At the ML-GGA-PBEsol level, orthorhombic La3Bi7 in #65 shows a bulk modulus of 57 GPa.